Machine-learning estimates, not calculations

Pb-terminated PbTiO3(100)/La(001) interface; surrogate r²SCAN+rVV10 (remark: this method failed a lab check: a work of adhesion's change between two substrates); work of separation (WoS) 1.6 J/m^2
bcc Nb(111)/trigonal ZrTe2(0001); surrogate r²SCAN+rVV10; work of interfacial separation 1.9 J/m^2
δ-NbN(100)/cubic BP(100); surrogate r²SCAN+rVV10 (remark: this method failed a lab check: work of separation); work of interfacial separation 3.1 J/m^2
BiOCl(001)/Ca(001) interface; surrogate r²SCAN+rVV10 (remark: this method failed a lab check: a work of adhesion's change between two substrates); work of separation (WoS) 0.8 J/m^2
TiSi2(001) (Fddd)/cubic ScPt3(111); surrogate r²SCAN+rVV10; work of interfacial separation 4.3 J/m^2
Fm-3m ScAs(100) on Pm-3m LuPd(110); surrogate r²SCAN+rVV10; work of interfacial separation 1.7 J/m^2
bcc W(110)/cubic PtAl(111); surrogate r²SCAN+rVV10; work of interfacial separation 4.2 J/m^2
cubic GaP(110)/cubic Rb2S(111); surrogate r²SCAN+rVV10; work of interfacial separation 0.3 J/m^2
hexagonal InGaO3(0001)/cubic ZnGa2O4(111); surrogate r²SCAN+rVV10; work of interfacial separation 2.1 J/m^2
R-3m As(0001) on P-62m Pd2Si(0001); surrogate r²SCAN+rVV10; work of interfacial separation 1.5 J/m^2
bcc Na(110)/trigonal ZrTe2(0001); surrogate r²SCAN+rVV10; work of interfacial separation 1 J/m^2
tetragonal Fe2B(001)/AuCu3-type TmIn3(100); surrogate r²SCAN+rVV10; work of interfacial separation 3.1 J/m^2
Fd-3m LaNi2(111) on R-3c CaCO3(0001); surrogate r²SCAN+rVV10 (remark: this method failed a lab check: work of separation); work of interfacial separation 1.1 J/m^2
orthorhombic Cu3Sn(001)/trigonal La2O2Se(01-11); surrogate r²SCAN+rVV10 (remark: this method failed a lab check: work of separation); work of interfacial separation 0.7 J/m^2
cubic GaAs(100)/orthorhombic BaB2Se6(001); surrogate r²SCAN+rVV10; work of interfacial separation 0.3 J/m^2
orthorhombic Ti6Ge5(110)/cubic TiN(100); surrogate r²SCAN+rVV10; work of interfacial separation 1.9 J/m^2